Rough figures, taken from calculations and perturbed at random

approximate HSE06 hybrid DFT gives Be on Al's site next to C on N's site in wurtzite AlN in P63mc (remark: Be_Al–C_N(+6) can rearrange into a lower defect; Be_Al–C_N(+6) may not be converged; Be_Al–C_N(+4) may not be converged) a (6+/4+) transition level above the valence band of -0.05 eV. approximate HSE06 hybrid DFT predicts that a substitutional Hf impurity at the Ge site paired with an O vacancy in α-quartz GeO2 in P3_121, trigonal has a (2+/0) transition level above the valence band of 3.22 eV. approximate HSE06 hybrid DFT gives a substitutional O impurity at the As site paired with the H interstitial in zinc blende AlAs (remark: the host may rearrange around O_As–H_i(-2); at or just beyond a band edge in HSE06) a (0/2−) transition level above the valence band of 2.31 eV. approximate HSE06 hybrid DFT gives a substitutional Hf impurity at the In site paired with the F interstitial in monoclinic InGaZnO4 in P2/m, monoclinic (ordered alloy phase) (remark: the host may rearrange around Hf_In–F_i(+1); Hf_In–F_i can rearrange into a lower defect) a (+/0) donor level above the valence band of 0.73 eV. approximate HSE06 hybrid DFT predicts that Mg on Si's site next to Mg on Si's site in β-Si3N4 in P63/m (remark: the host may rearrange around Mg_Si–Mg_Si(0); the host may rearrange around Mg_Si–Mg_Si(-1)) has a (0/−) acceptor level above the valence band of 1.18 eV. approximate HSE06 hybrid DFT predicts that a Si vacancy paired with the F interstitial in zinc blende SiGe in F-43m, cubic (ordered alloy phase) (remark: v_Si–F_i(+1) can rearrange into a lower defect; v_Si–F_i(0) can rearrange into a lower defect) has a (+/0) donor level above the valence band of 0.34 eV. approximate HSE06 hybrid DFT predicts that N on O's site next to Sr on La's site in hexagonal La2O3 in P-3m1 (remark: the host may rearrange around N_O–Sr_La(+2); the host may rearrange around N_O–Sr_La(+1)) has a (2+/+) double donor level above the valence band of 2.55 eV. approximate HSE06 hybrid DFT predicts that C on N's site next to a vacancy of O in Si2N2O in Cmc21 has a (+/0) donor level above the valence band of 2.03 eV. approximate HSE06 hybrid DFT gives Y on Ca's site next to a vacancy of F in CaF2 in Fm-3m a (+/0) donor level above the valence band of 7.68 eV. approximate HSE06 hybrid DFT predicts that a substitutional Cl impurity at the O site paired with a substitutional Si impurity at the Ga site in beta-Ga2O3 in C2/m, monoclinic (remark: at or just beyond a band edge in HSE06) has a (2+/0) transition level above the valence band of 4.69 eV. approximate HSE06 hybrid DFT gives a substitutional Sn impurity at the Hf site paired with a Hf vacancy in monoclinic HfO2 (remark: the host may rearrange around Sn_Hf–v_Hf(0); the host may rearrange around Sn_Hf–v_Hf(-1); Sn_Hf–v_Hf can rearrange into a lower defect) a (0/−) acceptor level above the valence band of 1.41 eV. approximate HSE06 hybrid DFT gives a B-on-N antisite paired with a N-on-B antisite in hexagonal BN a (0/2−) transition level above the valence band of 2.6 eV.